crystal, symmetry, theory, estimated band gap [eV]
PbCu15IrGa8Al7Te32, #81, ML-HSEsol, 0.49
H10C6NClO2, #11, ML-DFT-HSE06, 4.56
Sr3Co2O7, #139, ML-DFT-HSE06, 0.00
AgCrTiS4, Cm, ML-DFT-HSE06, 0.97
LiH4C10N7O7F4, #2, ML-DFT-HSE06, 3.87
ScWAu2, P4/mmm, ML-DFT-HSE06, 0.00
Nb3Fe3Ge2Si, #189, ML-DFT-HSE06, 0.00
RbGaP2O7, P-1, ML-DFT-HSE06, 6.67
perovskite scandium chromite, -, ML-DFT-HSE06, 4.37
RbZnTaS3, #2, ML-DFT-HSE06, 0.54
VK2AsN4, #121, ML-DFT-HSE06, 2.93
Fr3Cu3Si2, #166, ML-DFT-HSE06, 1.22
LiGeSbSe3, P21, ML-DFT-HSE06, 1.10
RbTlHCl3, P21, ML-DFT-HSE06, 4.54
TlIrSe2, #166, ML-DFT-HSE06, 0.64
Hf2Cu6AgS9, P31c, ML-HSE06+D3, 0.00
HgIn2S4, I-42m, ML-DFT-HSE06, 1.95
Cs4H2BrCl, P2/m, ML-DFT-HSE06, 4.09
CuAu2MnO6, C2/c, ML-DFT-HSE06, 1.15
CaSrLi2Te2F2, P4mm, ML-DFT-HSE06, 3.28
Mg3Mn2ZnSn3, #189, ML-DFT-HSE06, 0.00
HgGa2GeAs4, #82, ML-DFT-HSE06, 0.39
ordered Ba0.5Ca0.5S, #176, ML-DFT-HSE06, 3.22
NaCuTiSe3, #216, ML-DFT-HSE06, 0.93